# Neural-network predictions for known or invented materials

Compound  Space group  System  Method  Remark  Result
amorphous SiO<sub>2</sub>/HfO<sub>2</sub> interface modified by an oxide layer of 75 at.% Sr and 25 at.% La on a cation basis  -  -  ML-DFT-r2SCAN  a learned potential made the glass; this method failed a lab check; the HfO2 is largely crystalline  ΔV<sub>th</sub> -1.059 V
Sr<sub>5</sub>Si<sub>3</sub>F  I4/mcm  (101) facet  ML-DFT-r2SCAN  -  workfunction 2.46 eV
CoGeMoSe<sub>6</sub>  Pm  (11-1) facet  ML-r2SCAN+rVV10  -  workfunction 5.34 eV
R-3m KLaTe2(10-14) on F-43m AlAs(110)  -  -  ML-r2SCAN+rVV10 with HSE06 band edges  -  valence band offset E<sub>v</sub>(film) − E<sub>v</sub>(substrate) 0.05 eV
amorphous Sn<sub>0.9</sub>Al<sub>0.1</sub>O<sub>1.95</sub> on GaN  -  -  ML-r2SCAN with hybrid band edges  a learned potential made the glass; this method failed a lab check  conduction-edge offset (insulator relative to the semiconductor) -1.05 eV
Cmcm ScSi(111)/I4/mmm Sr<sub>2</sub>TiO<sub>4</sub>(001) Schottky contact  -  -  ML-r2SCAN+rVV10 with HSE06 band edges  this method failed a lab check  E<sub>c</sub> − E<sub>F</sub> at the interface 0.00 eV
calcium cadmium fluoride Ca<sub>3</sub>CdF<sub>8</sub>  Pm-3m  -  ML-DFT-r2SCAN  -  effective hole mass 2.90 m_0
ZnBaSbTe<sub>4</sub>  Pccm  -  ML-DFT-r2SCAN  -  predicted bandgap energy 0.00 eV